According to ML-HSE06, the (112) facet of monoclinic C14H16BaN2O6S (space group C2/c) (from the bulk band edges) has an ionization energy of 6.4 eV.

According to ML-r2SCAN+rVV10, the (011) facet of orthorhombic cesium iron selenide CsFe2Se3 (space group Cmcm) (from the bulk band edges) has an ionization energy of 5.1 eV.

According to ML-HSE06, the (10-11) facet of hexagonal SrCoOSe (space group P63mc) (from the bulk band edges) has an ionization energy of 5.2 eV.

According to ML-HSE06, the (10-11) facet of rhombohedral RaGe7P12 (space group R-3) (from the bulk band edges) has an ionization energy of 4.7 eV.